Estimates, from a fitted model

Columns: ML-estimated hardness [GPa]; ML-estimated Young's modulus [GPa]; ML-estimated room-temperature thermal conductivity [W/(m K)]
B1 Cr3 La1 7.2, 160, 9.8
TiO6 2.7, 45, 2.86
La1.95Rh0.05C2.566 6.5, 100, 2.54
Ag1 Cr2 Fe1 H4 O10 3.2, 53, 1.66
Si3 Y4 5.2, 120, 2.12
Co1 Cr3 7.6, 270, 9.4
Eu1 Fe2 Ge2 (I4/mmm, No. 139) 4.5, 120, 6.7
Nb2In0.12Sn0.88C 3.6, 220, 20.5
Hf0.3Zr0.7B2 20, 525, 105
C1 Ge1 Mn4 6.8, 200, 5.2
Ca1 Cr2 Pb2 1.9, 60, 2.63
Hf0.21Ta0.79C0.94 19, 500, 38.9
Ta7Ni10 6.3, 230, 25.7
C1 S1 Tl2 1.2, 32, 2.11
Ta7Zn1.2Fe4.8 11, 240, 12.9
Nb3 Yb2 2.0, 73, 16.5